Approximate values: calculated results with some random noise added.

If approximate HSE06 + spin-orbit coupling is used for the junction between AlSb and In₀.₄₃₇₅Ga₀.₅₆₂₅As₀.₅Sb₀.₅ on AlSb(001), the resulting conduction-band offset (In₀.₄₃₇₅Ga₀.₅₆₂₅As₀.₅Sb₀.₅ minus AlSb) is -1.0 eV.
The conduction-band offset (AlAs₀.₁₂₅P₀.₆₈₇₅Sb₀.₁₈₇₅ minus GaAs) for the junction between GaAs and AlAs₀.₁₂₅P₀.₆₈₇₅Sb₀.₁₈₇₅ on GaAs(001), according to approximate HSE06 + spin-orbit coupling, is about -0.15 eV.
The conduction-band offset (In₀.₅₆₂₅Al₀.₄₃₇₅As₀.₂₅P₀.₇₅ minus InP) that approximate HSE06 + spin-orbit coupling assigns to the junction between InP and In₀.₅₆₂₅Al₀.₄₃₇₅As₀.₂₅P₀.₇₅ on InP(110) is about 0.4 eV.
We consider the junction between KTaO₃ and CaSnO₃ on KTaO₃(001) (remark: this method failed a lab check: barrier for electrons), for which the approximate dielectric-dependent hybrid + spin-orbit coupling conduction-band offset (CaSnO₃ minus KTaO₃) is about 0.42 eV.
What does approximate HSE06 + spin-orbit coupling give for the conduction-band offset (Al₀.₁₈₇₅Ga₀.₈₁₂₅Sb minus GaSb) of the junction between GaSb and AlₓGa₁₋ₓSb (x = 0.1875) on InAs(001)? about 0.1 eV.
Estimated conduction-band offset (In₀.₃₇₅Al₀.₆₂₅As₀.₄₃₇₅Sb₀.₅₆₂₅ minus GaSb) for GaSb/In0.375Al0.625As0.4375Sb0.5625 on GaSb(001) (approximate HSE06 + spin-orbit coupling): 0.1 eV.
The predicted conduction-band offset (ZnS minus Al₀.₃₁₂₅Ga₀.₆₈₇₅P) for the junction between AlₓGa₁₋ₓP (x = 0.3125) and ZnS on ZnS(110) (remark: this method failed a lab check: barrier for electrons), using approximate HSE06 + spin-orbit coupling, is about 0.3 eV.
The approximate HSE06 + spin-orbit coupling data give the conduction-band offset (In₀.₁₂₅Al₀.₈₇₅Sb minus InAs) for the junction between InAs and InₓAl₁₋ₓSb (x = 0.125) on InAs(001) as about 1.3 eV.
Going by approximate HSE06 + spin-orbit coupling, the conduction-band offset (In₀.₃₁₂₅Ga₀.₆₈₇₅As₀.₈₁₂₅P₀.₁₈₇₅ minus In₀.₆₈₇₅Al₀.₃₁₂₅P) for the junction between InₓAl₁₋ₓP (x = 0.6875) and In₀.₃₁₂₅Ga₀.₆₈₇₅As₀.₈₁₂₅P₀.₁₈₇₅ on InP(001) should be -0.7 eV.
When the junction between AlₓGa₁₋ₓAs (x = 0.1875) and GaP on AlP(001) is treated with approximate HSE06 + spin-orbit coupling, the conduction-band offset (GaP minus Al₀.₁₈₇₅Ga₀.₈₁₂₅As) is about 0.02 eV.
Result for the junction between InAs₁₋ₓPₓ (x = 0.125) and InP on AlAs₀.₄₃₇₅Sb₀.₅₆₂₅(001), approximate HSE06 + spin-orbit coupling level, conduction-band offset (InP minus InAs₀.₈₇₅P₀.₁₂₅): 0.32 eV.
For reference, the approximate HSE06 + spin-orbit coupling conduction-band offset (AlAs₀.₁₈₇₅P₀.₈₁₂₅ minus In₀.₀₆₂₅Al₀.₉₃₇₅P) for the junction between InₓAl₁₋ₓP (x = 0.0625) and AlAs₁₋ₓPₓ (x = 0.8125) on GaP(001) is -0.16 eV.
Question: For In0.8125Al0.1875As0.6875Sb0.3125/Al0.5Ga0.5As0.5Sb0.5 on GaSb(001), what is the conduction-band offset (Al₀.₅Ga₀.₅As₀.₅Sb₀.₅ minus In₀.₈₁₂₅Al₀.₁₈₇₅As₀.₆₈₇₅Sb₀.₃₁₂₅) in approximate HSE06 + spin-orbit coupling? Answer: 0.74 eV.
